# Approximate values from a learned model for materials that may not exist (not simulated directly)

zinc oxide (000$\bar{1}$) with a BaGe$_{6}$ overlayer was studied in ML-r²SCAN, where its interface energy equals -0.74 J/m².

Within ML-r²SCAN, zinc selenide (110) with an YIn$_{3}$ overlayer is found to have an interface energy of -0.30 J/m².